RhPb on top of a-HfSiO4 | ML-DFT (r2SCAN) (remark: a learned potential made the glass; this method failed a lab check) | effective work function 4.4 eV
Zn2Ta2O7 (C2/m), neutral O vacancy, O-rich chemical potentials | ML-r2SCAN+rVV10 | defect formation energy 5.2 eV
Nb3Ag2 (I4/mmm) | ML-DFT (r2SCAN) | predicted band gap 0.0 eV
CdRh2Se4 (Fd-3m), H interstitial defect | ML-hybrid DFT (HSE06) (remark: further charges may be stable) | transition level above valence band (+1/0) 0.9 eV
Pm-3m MgAu(110) on Fm-3m SrTe(100) | ML-r2SCAN+rVV10 with HSE06 band edges (remark: this method failed a lab check) | electron barrier 0.8 eV
UHfIn (P-62m) | ML-DFT (r2SCAN) | shear modulus 41 GPa
KBaInMoO6 (F-43m) | ML-DFT (r2SCAN) | mean electron mass 2.4 m_e
Ge10Si20Se41S29 glass | an ML model of a learned potential | density 2.7 g/cm³
LaCrO3 (100) [Pnma] on HfTe3 (001) [P21/m] | ML-r2SCAN+rVV10 (remark: this method failed a lab check) | work of separation 0.4 J/m²
BaCo4B4 (P42/n) | ML-DFT (r2SCAN) | energy of formation -0.2 eV/atom
TmMgTa2Ir2Au (P4/mbm) | ML-DFT (r2SCAN) | energy of formation -0.6 eV/atom
CoNiS4 bilayer | ML-r2SCAN+rVV10 (remark: this method failed a lab check) | work of separation 0.79 J/m²
Al3Ti on top of a-HfSiO4 | ML-DFT (r2SCAN) (remark: a learned potential made the glass; this method failed a lab check) | effective work function 3.9 eV
Ni(001) on MgO(001) (rock salt structure) | ML-r2SCAN+rVV10 (remark: this method failed a lab check) | work of separation 1.1 J/m²
Mn in Al at 400 K | ML-DFT (r2SCAN) | free energy of segregation to grain boundaries -0.1 eV
Ca3Sc10Ga8Si2Ge2 (P-3m1) | ML-r2SCAN+rVV10 | shear modulus 44 GPa
Fe67Cr6Si10P17 glass | ML-DFT (r2SCAN) (remark: a learned potential made the glass) | formation energy -0.1 eV/atom
amorphous Zn63W19Mg10Ga8 oxide | ML-r2SCAN+rVV10 (remark: a learned potential made the glass) | Young's modulus 76 GPa
ZnSe (110) [F-43m] on CsAu (110) [Pm-3m] | ML-r2SCAN+rVV10 (remark: this method failed a lab check) | work of separation 0.5 J/m²
ZnPd2Cu (I4/mmm), (101) surface | ML-DFT (r2SCAN) | work function 4.5 eV
AlZnIn3Te4S3 (P21) | ML-hybrid DFT (HSE06) | predicted band gap 2.0 eV
triclinic CaSi2O5, Ca vacancy, Δμ at the growth limit of lowest defect ΔHf | ML-r2SCAN with HSE06 band edges (remark: further charges may be stable) | formation energy with Fermi level in mid gap 0.1 eV
KNbO3/PbHfO3 heterojunction, (001) orientation, at the in-plane lattice constant of Sr0.5Pb0.5TiO3 | an ML model of a dielectric-dependent hybrid + spin-orbit coupling (remark: this method failed a lab check) | electron barrier from the first layer into the second 1.0 eV
P63/mmc WSe2(0001) on Pm-3m SrTiO3(100) | ML-r2SCAN+rVV10 with HSE06 band edges | valence offset (film less substrate) 1.7 eV